formula & symmetry & functional & bulk over shear modulus \\
\hline
cubic RuPdMo$_{2}$Ta$_{4}$ & Pm-3, #200 & ML-r2SCAN & 2.34 \\